Estimates from a network trained on simulations for known or invented materials

1. Sr4HfN4 (space group #15): ML-DFT (r2SCAN) hole effective mass mp* 2.8 m0
2. Na2Zn3(SO3)4 (space group #15): ML-DFT (r2SCAN) hole effective mass mp* 8 m0
3. NaAsMnWO6 (space group P21): ML-r2SCAN+U hole effective mass mp* 8 m0
4. La9Al5S21 (space group #146): ML-DFT (r2SCAN) hole effective mass mp* 2.4 m0
5. C5H6N2NiS6 (space group #2): ML-r2SCAN+U+rVV10 hole effective mass mp* 4 m0
6. Cs2PbSi (space group P-42c): ML-DFT (r2SCAN) hole effective mass mp* 2.4 m0
7. Y3In9Rh2Cl22 (space group #46): ML-r2SCAN+rVV10 hole effective mass mp* 4 m0
8. Sr2ScAsO6 (space group #225): ML-DFT (r2SCAN) hole effective mass mp* 1.9 m0